{"formula": "Y₃LaRh₄", "sg": "Pmmm, no. 47", "xc": "ML-r²SCAN", "bare plasma frequency ωpl [eV]": 4.18}